# A fitted model's guesses for possibly hypothetical materials

When CrNbSe4S (P21/m) is calculated with ML-DFT (r2SCAN), the interband ε2 (0.5 eV) is 12.5.
We ran ML-DFT (r2SCAN) on Pd₂In₂ZrEr₃ (P4/mmm, No. 123) and found that its interband ε2 (0.5 eV) is 56.
We ran ML-DFT (r2SCAN) on Co₃₂GaAl₃Y₁₂ (Imma, No. 74) and found that its interband ε2 (0.5 eV) is 77.
When Ag₆In₃ZnTa₃Sr₄ (P3̄m1, No. 164) is calculated with ML-DFT (r2SCAN), the interband ε2 (0.5 eV) is 48.
We ran ML-DFT (r2SCAN) on Ta5Al5NiGe4Rh (P3m1) and found that its interband ε2 (0.5 eV) is 37.3.
When Y6BiSe2S3 (C2/m) is calculated with ML-r²SCAN+rVV10, the interband ε2 (0.5 eV) is 64.
When Rh₂La₅V (Immm, No. 71) is calculated with ML-DFT (r2SCAN), the interband ε2 (0.5 eV) is 76.
When Tb₃SiCl₃ (I4₁32, No. 214) is calculated with ML-r²SCAN+rVV10, the interband ε2 (0.5 eV) is 25.6.
We ran ML-DFT (r2SCAN) on Ir₃Cu₄Fe₃ (Imm2, No. 44) and found that its interband ε2 (0.5 eV) is 72.
We ran ML-DFT (r2SCAN) on ZnRhNiAl (P4mm, No. 99) and found that its interband ε2 (0.5 eV) is 40.6.
When Ce3Si6Ni4IrPd20 (P2/m) is calculated with ML-DFT (r2SCAN), the interband ε2 (0.5 eV) is 85.
When Sr6Pd5Zn (Cmmm) is calculated with ML-DFT (r2SCAN), the interband ε2 (0.5 eV) is 24.8.
We ran ML-DFT (r2SCAN) on Ba₄Pt₃MgLa₂ (P4̄m2, No. 115) and found that its interband ε2 (0.5 eV) is 55.
We ran ML-DFT (r2SCAN) on AlCuRhZr (I4̄m2, No. 119) and found that its interband ε2 (0.5 eV) is 27.9.
When Pd₄MoMgSi₂ (P4/mmm, No. 123) is calculated with ML-DFT (r2SCAN), the interband ε2 (0.5 eV) is 47.
When Rh₃WTi₂ (I4̄3m, No. 217) is calculated with ML-DFT (r2SCAN), the interband ε2 (0.5 eV) is 65.
When Ba₂Ta₂Sn₃AsAu₁₂ (P1, No. 1) is calculated with ML-DFT (r2SCAN), the interband ε2 (0.5 eV) is 55.
We ran ML-DFT (r2SCAN) on RuHoSi₂ (P2₁/m, No. 11) and found that its interband ε2 (0.5 eV) is 33.4.
When AuAgZnSr₂F (I23, No. 197) is calculated with ML-DFT (r2SCAN), the interband ε2 (0.5 eV) is 34.0.
We ran ML-DFT (r2SCAN) on Fe₃Cu₂Zr₃ (P6̄2m, No. 189) and found that its interband ε2 (0.5 eV) is 78.
When ReZr₁₄SiSb₆ (C2/m, No. 12) is calculated with ML-DFT (r2SCAN), the interband ε2 (0.5 eV) is 68.
We ran ML-DFT (r2SCAN) on Ni₆ZrSi₄ (P6̄m2, No. 187) and found that its interband ε2 (0.5 eV) is 58.
We ran ML-r²SCAN+U on Pd₂MnCaO₄ (Pmmm, No. 47) and found that its interband ε2 (0.5 eV) is 7.1.
When IrNi₇Co₄ (P1̄, No. 2) is calculated with ML-DFT (r2SCAN), the interband ε2 (0.5 eV) is 106.
We ran ML-DFT (r2SCAN) on Co₅CN₄ (R3̄m, No. 166) and found that its interband ε2 (0.5 eV) is 50.
We ran ML-DFT (r2SCAN) on Sr4Pt4Si (P42/n) and found that its interband ε2 (0.5 eV) is 54.
When Th2CdBi2 (Ibam) is calculated with ML-r²SCAN+rVV10, the interband ε2 (0.5 eV) is 34.6.
We ran ML-DFT (r2SCAN) on Rh₇PtCo₄₀Sc₃₂ (Amm2, No. 38) and found that its interband ε2 (0.5 eV) is 59.
We ran ML-DFT (r2SCAN) on Rh₅La₆ (P6₄22, No. 181) and found that its interband ε2 (0.5 eV) is 54.
When Tm2Rh2In (P4/mbm) is calculated with ML-DFT (r2SCAN), the interband ε2 (0.5 eV) is 79.
We ran ML-r²SCAN+rVV10 on La₄AuPd (P2/m, No. 10) and found that its interband ε2 (0.5 eV) is 71.
When Mn₂Sr (I4₁/amd, No. 141) is calculated with ML-DFT (r2SCAN), the interband ε2 (0.5 eV) is 41.6.